ML-r²SCAN gives a CaCd/a-ZrO₂ stack, interfacial oxygen 4.5 nm⁻² (remark: a learned potential made the glass; this method failed a lab check) a metal gate effective work function of 3.62 eV.
ML-r2SCAN+rVV10 gives β-YSF(0001) with a hexagonal Ru(101̄0) overlayer (remark: this method failed a lab check) a W_sep of 0.93 J/m².
ML-r2SCAN+rVV10 gives Cu₃Au(111) on Li₂SiO₃(100) (remark: this method failed a lab check) a W_sep of 0.51 J/m².
ML-r2SCAN+rVV10 with HSE06 band edges gives Ru(0001) on LaGaO₃(120) an electron injection barrier of 2.49 eV.
ML-r²SCAN predicts that orthorhombic S₃FeAs₂ (Pmc2₁, no. 26) has a shear modulus G of 42.9 GPa.
ML-r2SCAN+rVV10 predicts that orthorhombic SiSnGe₂As₄ (Pnma, no. 62) has a ΔHf of -0.05 eV per atom.
ML-r2SCAN+rVV10 gives a bilayer of In₂PTe₂ (remark: this method failed a lab check) a work of separation W_sep of 0.283 J/m².
ML-r2SCAN, quasi-harmonic to first order gives cubic Hf₂Ni₂₁B₆ (Fm3̄m, no. 225) a r2SCAN-calculated average linear thermal expansivity at T = 300 K of 9.4 10⁻⁶/K.